K2CaH4 (I4/mmm), at 300 K; ML-r²SCAN; lattice thermal conductivity κ_pure of isotopically pure material: 4.9 W m-1 K-1